crystal  symmetry  functional  E_f [eV atom⁻¹]
SrBeO₂  P3₁21, no. 152  ML-r²SCAN+U  -3.03